Machine-learning estimates, not calculations

## P-3m1 Ti2O(01-11) on Pm-3m TmAu(100)
ML-predicted r2SCAN+rVV10 results
work per unit area to separate the interface into two free surfaces: 2.79 J/m2

## P43212 ZnP2(001) on I23 Bi12GeO20(100)
ML-predicted r2SCAN+rVV10 results
work per unit area to separate the interface into two free surfaces: 0.77 J/m2

## PtS (110) (P4<sub>2</sub>/mmc) grown on Cu<sub>2</sub>ZnSiS<sub>4</sub> (010) (Pmn2<sub>1</sub>)
ML-predicted r2SCAN+rVV10 results
work per unit area to separate the interface into two free surfaces: 0.7 J/m2

## PtSi (100) (Pnma) grown on Ti<sub>8</sub>C<sub>5</sub> (01-15) (R-3m)
ML-predicted r2SCAN+rVV10 results
work per unit area to separate the interface into two free surfaces: 3.25 J/m2

## V<sub>6</sub>Si<sub>5</sub> (010) (Ibam) grown on Ni<sub>3</sub>Sn<sub>4</sub> (20-1) (C2/m)
ML-predicted r2SCAN+rVV10 results
work per unit area to separate the interface into two free surfaces: 2.92 J/m2

## TmMg (100) (Pm-3m) grown on PbTe (100) (Fm-3m)
ML-predicted r2SCAN+rVV10 results
remark: this method failed a lab check: work of separation
work per unit area to separate the interface into two free surfaces: 1.85 J/m2

## Ti<sub>3</sub>O (0001) (P-31c) grown on RuAl (100) (Pm-3m)
ML-predicted r2SCAN+rVV10 results
work per unit area to separate the interface into two free surfaces: 6.54 J/m2

## Ta (110) (Im-3m) grown on BaAg<sub>2</sub> (112) (Imma)
ML-predicted r2SCAN+rVV10 results
work per unit area to separate the interface into two free surfaces: 2.18 J/m2

## HfO<sub>2</sub> (101) (P4<sub>2</sub>/nmc) grown on MnTe (0001) (P6<sub>3</sub>/mmc)
ML-predicted r2SCAN+rVV10 results
work per unit area to separate the interface into two free surfaces: 0.36 J/m2

## Ru (0001) on a HfGeO<sub>4</sub> (112) substrate
ML-predicted r2SCAN+rVV10 results
remark: this method failed a lab check: a work of adhesion's change between two substrates
reversible work per unit area to separate the interface into two free surfaces: 2.12 J/m2

## R-3m KLaTe2(10-11) on I-4 InPS4(100)
ML-predicted r2SCAN+rVV10 results
work per unit area to separate the interface into two free surfaces: 0.2 J/m2

## RuAl (100) (Pm-3m) grown on NbN (10-11) (P-6m2)
ML-predicted r2SCAN+rVV10 results
work per unit area to separate the interface into two free surfaces: 5.07 J/m2

## Pb (001) on a HfSi (111) substrate
ML-predicted r2SCAN+rVV10 results
remark: this method has passed no lab check, and failed one on pairs that react
reversible work per unit area to separate the interface into two free surfaces: 1.36 J/m2

## ZnGeAs<sub>2</sub> (110) (I-42d) grown on Cu<sub>2</sub>GeSe<sub>3</sub> (010) (Cc)
ML-predicted r2SCAN+rVV10 results
work per unit area to separate the interface into two free surfaces: 1.44 J/m2

## Cs (100) (Im-3m) grown on SrMg (100) (Pm-3m)
ML-predicted r2SCAN+rVV10 results
work per unit area to separate the interface into two free surfaces: 0.51 J/m2

## P63/mmc Hf2S(10-12) on P21/c ZrO2(11-1)
ML-predicted r2SCAN+rVV10 results
remark: this method failed a lab check: work of separation
work per unit area to separate the interface into two free surfaces: 2.22 J/m2

## MoS<sub>2</sub> (0001) (P6<sub>3</sub>/mmc) grown on NdAlO<sub>3</sub> (01-12) (R-3c)
ML-predicted r2SCAN+rVV10 results
work per unit area to separate the interface into two free surfaces: 0.59 J/m2

## Re (10-11) (P6<sub>3</sub>/mmc) grown on CdS (10-10) (P6<sub>3</sub>mc)
ML-predicted r2SCAN+rVV10 results
remark: this method failed a lab check: work of separation
work per unit area to separate the interface into two free surfaces: 2.22 J/m2

## Ni(001) on Ni2B(101) (CuAl2 structure)
ML-predicted r2SCAN+rVV10 results
remark: this method has passed no lab check, and failed one on pairs that react
reversible work per unit area to separate the interface into two free surfaces: 4.69 J/m2

## Nb<sub>5</sub>Se<sub>4</sub> (110) (I4/m) grown on Nb<sub>3</sub>Se<sub>4</sub> (11-20) (P6<sub>3</sub>/m)
ML-predicted r2SCAN+rVV10 results
work per unit area to separate the interface into two free surfaces: 0.59 J/m2

## Pt (100) (Fm-3m) grown on Ca<sub>4</sub>Al<sub>6</sub>O<sub>13</sub> (100) (I-43m)
ML-predicted r2SCAN+rVV10 results
remark: this method failed a lab check: work of separation
work per unit area to separate the interface into two free surfaces: 1.02 J/m2

## Ti<sub>2</sub>N (110) (P4<sub>2</sub>/mnm) grown on ZrRu (111) (Pm-3m)
ML-predicted r2SCAN+rVV10 results
work per unit area to separate the interface into two free surfaces: 4.53 J/m2

## Pnna SnWO4(010) on R-3m Sr3V2O8(0001)
ML-predicted r2SCAN+rVV10 results
work per unit area to separate the interface into two free surfaces: 0.63 J/m2

## AuSn (10-11) (P6<sub>3</sub>/mmc) grown on TiAl (110) (P4/mmm)
ML-predicted r2SCAN+rVV10 results
work per unit area to separate the interface into two free surfaces: 2.54 J/m2